A fitted model's guesses (not first-principles results):

According to ML-r2SCAN meta-GGA, Cd2ZrO4 (space group C2/m) has an estimated band gap of 2.34 eV.

At the ML-r2SCAN meta-GGA level, Sr2YRhO6 (space group P21/c) shows an estimated band gap of 0.00 eV.

At the ML-r2SCAN+rVV10 level, ZnGa2Sb2 (space group Pm) shows an estimated band gap of 0.00 eV.

At the ML-r2SCANh level, Ba2SrSi4 (space group P42/mnm) shows an estimated band gap of 0.25 eV.